A fitted model's guesses for materials that may not exist:

When 1L PbI₂ supported on Pb(111) is calculated with ML-r²SCAN+rVV10, the unrelaxed W_sep is 0.25 J/m².

When 1L ZrS₂ supported on TiN(100) is calculated with ML-r²SCAN+rVV10, the unrelaxed W_sep is 1.13 J/m².

When monolayer WSi2N4 on Zr(0001) is calculated with ML-r²SCAN+rVV10, the unrelaxed W_sep is 0.79 J/m².

We ran ML-r²SCAN+rVV10 on 1L SnSe₂ supported on Co(10-10) and found that its unrelaxed W_sep is 4.91 J/m².

When 1L WSSe (S side down) supported on Zr(10-10) is calculated with ML-r²SCAN+rVV10, the unrelaxed W_sep is 2.92 J/m².

We ran ML-r²SCAN+rVV10 on monolayer SnSe on PtTe and found that its unrelaxed W_sep is 0.42 J/m².

We ran ML-r²SCAN+rVV10 on 1L BiOCl supported on Sn(101) and found that its unrelaxed W_sep is 0.25 J/m².

We ran ML-r²SCAN+rVV10 on 1L arsenene supported on NiSi₂(110) and found that its unrelaxed W_sep is 0.63 J/m².

We ran ML-r²SCAN+rVV10 on 1L MoSSe (Se side down) supported on Ir(111) and found that its unrelaxed W_sep is 1.17 J/m².

When monolayer HfS2 on Ir(100) is calculated with ML-r²SCAN+rVV10, the unrelaxed W_sep is 2.03 J/m².

We ran ML-r²SCAN+rVV10 on 1L Bi₂Te₃ supported on Cr(110) and found that its unrelaxed W_sep is 3.39 J/m².

When 1L arsenene supported on W(100) is calculated with ML-r²SCAN+rVV10, the unrelaxed W_sep is 5.23 J/m².